# Surrogate-model predictions for materials that may not exist (not calculations)

| Compound | Space group | System | Functional | Remark | Result |
|---|---|---|---|---|---|
| As1 Au2 | I4/mmm | (1 1 0) face | ML-r²SCAN | - | CO adsorption energy using the regularized-restored SCAN (r²SCAN) functional -0.4 eV |
| rhombohedral AlF$_{3}$(01-12) deposited on cubic KBr(100) | - | - | ML-r2SCAN+rVV10 with HSE06 band edges | - | valence band lineup (AlF$_{3}$ measured from KBr) -5.4 eV |
| CaLa3Y2Ge3 | I4/mmm | - | ML-r²SCAN | - | estimated VBM–CBM gap 0.0 eV |
| MgFe4Cr8 | I4/mmm | - | ML-GGA-PBEsol | - | ρ(300 K) 81 micro-ohm cm |
| cubic GaSb(110) deposited on orthorhombic V$_{2}$MoO$_{8}$(010) | - | - | ML-r2SCAN+rVV10 with HSE06 band edges | - | valence band lineup (GaSb measured from V$_{2}$MoO$_{8}$) 1.7 eV |
| Cu1 Mn1 | P4/mmm | (1 0 3) face | ML-r²SCAN | - | work function φ 4.2 eV |
| a-Hf$_{0.67}$B$_{0.33}$O$_{0.88}$N$_{0.637}$ | - | - | ML-r2SCAN with HSE06's shift | a learned potential made the glass; this method failed a lab check | estimated Tauc-plot optical bandgap 3.7 eV |
| Ga1 La3 Ni1 S7 | P6$_{3}$ | - | ML-r²SCAN | without LO-TO splitting | highest Γ-point phonon frequency 381 1/cm |
| MnTe6 | P21/m | (10-1) surface | ML-RPBE | - | H adsorption energy (RPBE) 0.7 eV |
| Cu7 O16 Y4 | P-1 | - | ML-r²SCAN | - | effective mass of holes 9 mₑ |
| β-(In$_{0.125}$Ga$_{0.875}$)$_{2}$O$_{3}$/β-Al$_{1.25}$In$_{0.5}$Ga$_{0.25}$O$_{3}$ interface grown on β-AlIn$_{0.25}$Ga$_{0.75}$O$_{3}$(010) | - | - | an ML model of a dielectric-dependent hybrid with spin–orbit coupling | this method failed a lab check | valence band lineup (β-In$_{0.25}$Ga$_{1.75}$O$_{3}$ measured from β-Al$_{1.25}$In$_{0.5}$Ga$_{0.25}$O$_{3}$) 0.1 eV |
| Ni17 Y2 | R-3m | - | ML-GGA-PBEsol | - | shear modulus of elasticity 86 GPa |